Sr2GdOsO6 in P21/c, No. 14 by ML-r2SCAN => bulk modulus 150 GPa